Machine-learning estimates, not calculations

According to surrogate r2SCAN+rVV10, TmMg(110) deposited on MoO3(100) (remark: this method failed a lab check: work of separation) has a work of separation of 4.59 J/m². At the surrogate r2SCAN+rVV10 level, ScRh3(111) deposited on Pd2Si(0001) shows a work of separation of 3.63 J/m². At the surrogate r2SCAN+rVV10 level, the interface between AgMg(110) and rock salt-structured VN(110) (remark: this method has passed no lab check, and failed one on pairs that react) shows a work of separation of 2.27 J/m². According to surrogate r2SCAN+rVV10, ZnSb(001) deposited on Mg3Nb6O11(10-10) has a work of separation of 1.26 J/m².